Estimated by a model fitted to DFT

ML-r2SCAN+rVV10 run on Ibam silicon disulfide (010) with a Pm-3m NbRh3(110) overlayer (remark: this method failed a lab check: work of separation) finished: work of interfacial separation = 1.73 J/m2
ML-r2SCAN+rVV10 run on R-3m PdCoO2(01-15) on P-3m1 BaMg2Bi2(0001) (remark: this method failed a lab check: work of separation) finished: work of interfacial separation = 2.18 J/m2